Approximate values from a learned model (not first-principles results):

When CaGe2 on β-Ga2O3(-201) is calculated with ML-r2SCAN with HSE06 band edges (remark: this method failed a lab check), the electron barrier is -0.1 eV. We ran ML-r2SCAN with HSE06 band edges on TaAl$_{3}$ on top of InAlP$_{2}$ (001) (remark: this method failed a lab check) and found that its electron barrier is 0.9 eV.